Fm-3m Au(111) on F-43m ZnTe(100) | ML-r²SCAN+rVV10 (remark: this method failed a lab check) | work of separation: 1.04 J m⁻²